Surrogate-model predictions

We ran ML-estimated HSE06 on the Al monovacancy as a nearest neighbour of the Cu-on-Al substitution in α-Al2O3 and found that its energy released by the reaction Cu_Al(-2) + v_Al(-3) → Cu_Al–v_Al(-5) is -1.71 eV.